These calculated values have been blurred a little, so none is exact

approximate HSE06 predicts that Y on the Sc site paired with a Sc vacancy, q = -3 in bixbyite Sc2O3 has a rate-limiting migration barrier (along [1 1 -1]) of 2.7 eV. approximate r2SCAN predicts that Br on interstitial sites in the -1 charge state in GaN (P63mc) (wurtzite) has a long-range migration barrier (in all three dimensions) of 1.83 eV. approximate DFT-HSE06 predicts that vanadium migration by the interstitial mechanism in SiC (P63mc) (4H, charge 0, unpaired electrons: 1) (remark: The lowest form's or the saddle's largest moves, in the smaller cell and then in HSE06, add up to over 0.8 Å, so HSE06's value is less sure) has a migration energy in the (0 0 1) plane of 2.71 eV. approximate HSE06 gives Cl_Se + V_Se complex in the +1 charge state in WSe2 (bulk 2H) a migration barrier (within the (0 0 1) plane) of 3.03 eV. approximate HSE06 predicts that the +1 state of In in interstitial configuration in rhombohedral YOF has a migration enthalpy (within the (0 0 1) plane) of 2.12 eV. approximate r2SCAN predicts that Cr_i in the +3 charge state in orthorhombic YF3 (unpaired electrons: 3) (remark: The lowest form's or the saddle's largest moves, in the smaller cell and then in HSE06, add up to over 0.8 Å, so HSE06's value is less sure) has a migration enthalpy (along [0 1 0]) of 2.92 eV.